Q: What does ML-DFT-r2SCAN give for orthorhombic Ga$_{5}$Zn$_{6}$Cu (Pmmm)?
A: The Im ε$_{inter}$ at ħω = 3 eV is 12.8.